# Properties predicted by machine learning for known or invented materials

[ML-r2SCAN+rVV10 with HSE06 band edges] cubic HfPdSn(100) covered by cubic Co2MnSi(110) (remark: this method failed a lab check): n-type barrier height = 0.25 eV
[ML-r2SCAN+rVV10 with HSE06 band edges] I4/mmm WSi2(001) on P21/c Pb2O3(10-1) (remark: this method failed a lab check): n-type barrier height = 0.38 eV
[ML-r2SCAN+rVV10 with HSE06 band edges] hexagonal Ba4Ta2O9(0001) covered by rhombohedral Ni3Se2(11-20) (remark: this method failed a lab check): n-type barrier height = 3.24 eV
[ML-r2SCAN+rVV10 with HSE06 band edges] hexagonal CrSi2(10-10) covered by C15 NdMg2(110) (remark: this method failed a lab check; 4f levels left out): n-type barrier height = 1.02 eV